Calculated results with some random noise added

4H-silicon carbide, P(C)-Mg(Si) complex | approximate HSE06 | transition level above valence band (+2/+1) 0.61 eV
monoclinic hafnium dioxide (P2₁/c), Si(Hf)-N(O) complex | approximate HSE06 (remark: N_O–Si_Hf(+5) can rearrange into a lower defect) | binding energy (positive if they attract) (N_O(+4) + Si_Hf(+1) → N_O–Si_Hf(+5)) 2.1 eV